Surrogate-model predictions

ThTe(100)/CoSi(100) stack; estimated r2SCAN+rVV10; separation work 3.79 J m⁻²